# Approximate values from a learned model for materials that may not exist

Calculations on FePd5Ag2 [R-3m] with ML-r2SCAN yield a bare Drude plasma energy of 5.14 eV.
With ML-r2SCAN, we obtain for SrIr16O5 [P4/mmm] a magnitude of the spin polarization at the Fermi level of 2.1 %.